BaCa$_{4}$B$_{2}$O$_{8}$ (I4/mmm, #139), point defect Ba$_{\mathrm{B}}$ | ML-r2SCAN with HSE06 band edges (remark: further charges may be stable) | (0/1−) charge transition level above the VBM 1.64 eV
Ba$_{2}$Mg$_{12}$Ga$_{7}$ (Aea2, #41) | ML-r²SCAN | heat of formation -0.23 eV/atom
crystalline V$_{3}$HfN$_{4}$ deposited on a-Al$_{2}$O$_{3}$ | ML-r²SCAN (remark: a learned potential made the glass) | ideal work of separation with unrelaxed surfaces 1.40 J m⁻²
NaSbO$_{3}$/Y$_{0.5}$Bi$_{0.5}$Al$_{0.25}$Lu$_{0.75}$O$_{3}$ (substrate: AgTaO$_{3}$(001)) | an ML model of a dielectric-dependent hybrid+SOC (remark: this method failed a lab check) | VBO (NaSbO$_{3}$ − Y$_{0.5}$Bi$_{0.5}$Al$_{0.25}$Lu$_{0.75}$O$_{3}$) -1.89 eV